NiSi$_{2}$(110)/monolayer α-In$_{2}$Se$_{3}$ (tetrahedral In down) was studied in ML-r²SCAN+rVV10, where its unrelaxed separation energy per unit area equals 0.33 J/m^2.

Within ML-r²SCAN+rVV10, Al(100)/monolayer MoSSe (S side down) is found to have an unrelaxed separation energy per unit area of 0.49 J/m^2.

Sn(100)/monolayer PtTe$_{2}$ was studied in ML-r²SCAN+rVV10, where its unrelaxed separation energy per unit area equals 0.53 J/m^2.

VS$_{2}$/monolayer TiS$_{3}$ was studied in ML-r²SCAN+rVV10, where its unrelaxed separation energy per unit area equals 0.31 J/m^2.

Within ML-r²SCAN+rVV10, monolayer ZrNCl on Ti3C2Cl2 is found to have an unrelaxed separation energy per unit area of 0.23 J/m^2.

monolayer PtTe2 on Ni(100) was studied in ML-r²SCAN+rVV10, where its unrelaxed separation energy per unit area equals 1.89 J/m^2.

In(001)/monolayer h-BN was studied in ML-r²SCAN+rVV10, where its unrelaxed separation energy per unit area equals 0.28 J/m^2.

Within ML-r²SCAN+rVV10, Mo(100)/monolayer WS$_{2}$ is found to have an unrelaxed separation energy per unit area of 1.90 J/m^2.

Within ML-r²SCAN+rVV10, Cu(110)/monolayer antimonene is found to have an unrelaxed separation energy per unit area of 1.31 J/m^2.

Mg(0001)/monolayer SnSe was studied in ML-r²SCAN+rVV10, where its unrelaxed separation energy per unit area equals 0.66 J/m^2.

Rh(111)/monolayer SnS was studied in ML-r²SCAN+rVV10, where its unrelaxed separation energy per unit area equals 2.05 J/m^2.

TiSe$_{2}$/monolayer MoSe$_{2}$ was studied in ML-r²SCAN+rVV10, where its unrelaxed separation energy per unit area equals 0.28 J/m^2.

ZrSiS/monolayer h-BN was studied in ML-r²SCAN+rVV10, where its unrelaxed separation energy per unit area equals 0.28 J/m^2.

Fe(110)/monolayer ZrNCl was studied in ML-r²SCAN+rVV10, where its unrelaxed separation energy per unit area equals 0.44 J/m^2.

Pd(111)/monolayer α-In$_{2}$Se$_{3}$ (tetrahedral In down) was studied in ML-r²SCAN+rVV10, where its unrelaxed separation energy per unit area equals 1.19 J/m^2.

monolayer phosphorene on Hf(10-10) was studied in ML-r²SCAN+rVV10, where its unrelaxed separation energy per unit area equals 5.69 J/m^2.

Within ML-r²SCAN+rVV10, Ti(0001)/monolayer BiOBr is found to have an unrelaxed separation energy per unit area of 2.52 J/m^2.

Within ML-r²SCAN+rVV10, monolayer BiOCl on 1T-TaS2 is found to have an unrelaxed separation energy per unit area of 0.23 J/m^2.

Within ML-r²SCAN+rVV10, Td-WTe$_{2}$/monolayer SnS is found to have an unrelaxed separation energy per unit area of 0.32 J/m^2.

Sn(100)/monolayer MoSi$_{2}$N$_{4}$ was studied in ML-r²SCAN+rVV10, where its unrelaxed separation energy per unit area equals 0.32 J/m^2.

Within ML-r²SCAN+rVV10, ZrSiS/monolayer PtS$_{2}$ is found to have an unrelaxed separation energy per unit area of 0.28 J/m^2.

MoSi$_{2}$(110)/monolayer HfS$_{2}$ was studied in ML-r²SCAN+rVV10, where its unrelaxed separation energy per unit area equals 0.76 J/m^2.

monolayer HfS2 on Pt3Sn(111) was studied in ML-r²SCAN+rVV10, where its unrelaxed separation energy per unit area equals 0.82 J/m^2.

Within ML-r²SCAN+rVV10, Tl(0001)/monolayer ZrSe$_{2}$ is found to have an unrelaxed separation energy per unit area of 0.62 J/m^2.